Machine-learning estimates for possibly hypothetical materials (not calculations)

ML-r2SCAN meta-GGA run on DyNd₃(100) surface (I4/mmm) finished: work function Φ = 2.88 eV
ML-r2SCAN meta-GGA run on O₂Rh(221) surface (Pbcn) finished: work function Φ = 6.16 eV